Surrogate-model predictions

When diffusing Zr interstitials [+2] in SiC (4H) is calculated with ML-predicted HSE06, the hopping barrier for long-range diffusion is 2.14 eV.